Estimates, from a fitted model

Columns: ML-estimated lattice constant a [nm]; ML-estimated formation energy [eV/atom]
hexagonal NbSe1.9S0.1 (P63/mmc) | 0.3520, -0.99
hexagonal MoSi4 (P63/mmc) | 0.4656, -0.31
Gd2Al17 (P63/mmc) | 0.997, -0.23
ErFe2ClO4 (P4/mmm) | 0.3947, -2.35
tetragonal Ba4CaSe5 (I4/mmm) | 0.679, -2.30
hexagonal Cd2SbN3 (P63mc) | 0.4408, 0.21
EuGa2PtS5 (I4/mcm) | 0.802, -1.19
cubic SbIrSe (F-43m) | 0.6272, -0.57
cubic Eu0.35Y0.65Pd3S4 (Pm-3n) | 0.722, -0.99
ZnGaRhO4 (Fd-3m) | 0.818, -1.70
cubic SiGeAu3 (Pa-3) | 0.729, -0.02
rhombohedral Sc0.2Y0.8CuMg0.01O2 (R-3m) | 0.3935, -2.65
hexagonal Nb2AsB0.12C0.88 (P63/mmc) | 0.3290, -0.74
rhombohedral Ba2NiSeO6 (R-3m) | 0.5738, -2.08
cubic Sr3Co2Si3O12 (Ia-3d) | 1.111, -2.88
cubic SmV4Ni3O12 (Im-3) | 0.846, -2.33